Neural-network predictions (not first-principles results)

[ML-r2SCAN and r2SCAN+rVV10] B₂₄As₃P (space group R3m, No. 160): electronic permittivity = 7.64
[ML-r²SCAN] Al₂Zn₅TiCu₂Te₁₀ (space group C2, No. 5): electronic permittivity by r2SCAN = 9.1